compound; symmetry; case; method; result
Li5Ho4Si4O16F; I-4; at 300 K; ML-r²SCAN; isotopically pure lattice thermal conductivity 3.4 W/(m K)
delta-calcium tellurite; -; 300 K; ML-r²SCAN; isotopically pure lattice thermal conductivity 1.42 W/(m K)
orthorhombic BaMnS₅Sc₂; Pbam; 300 K; ML-r²SCAN; isotopically pure lattice thermal conductivity 2.05 W/(m K)
PbLaMgRuO6; Pc; at 300 K; ML-r²SCAN; isotopically pure lattice thermal conductivity 1.99 W/(m K)
triclinic As₃Ga₃In₁₃P₁₃; P-1; -; ML-r2SCAN+rVV10; mean lattice thermal conductivity with one isotope of each element at 300 K by the Boltzmann equation in r2SCAN 22.6 W/(m K)
HfF4; P42/m; at 300 K; ML-r²SCAN; isotopically pure lattice thermal conductivity 5.1 W/(m K)
tetragonal CrO₆SiSn; P4₂nm; 300 K; ML-r2SCAN+U; isotopically pure lattice thermal conductivity 14.8 W/(m K)
monoclinic FeO₃Sb; P2₁/c; -; ML-r²SCAN; mean lattice thermal conductivity with one isotope of each element at 300 K by the Boltzmann equation in r2SCAN 2.98 W/(m K)